Learned estimates of DFT results

[ML-HSE06] BaSr2Fe2O8 (P21): high-frequency dielectric constant = 4.51
[ML-r²SCAN+rVV10 with HSE06 band edges] Ga2Cu3Pd4Rh3Se10S5 (P-1), Ga on S's site, in the growth that favours it most (remark: further charges may be stable): formation energy (E_F = E_g/2) = 1.84 eV
[ML-r²SCAN+D3] Ga₁₆Se₂₁S₆₃ glass (at.%) (remark: a learned potential made the glass): predicted band gap E_g excluding band-tail states = 1.51 eV
[ML-r²SCAN+rVV10] CrV₂Se₆(101̄) slab (#12): electron work function = 5.59 eV